{"formula": "Ag1 Al3 As2 Te2", "sg": "P3m1, trigonal", "xc": "ML-r²SCAN+rVV10", "isotopically pure average lattice thermal conductivity at 300 K (r2SCAN, BTE) [W m-1 K-1]": 3.6}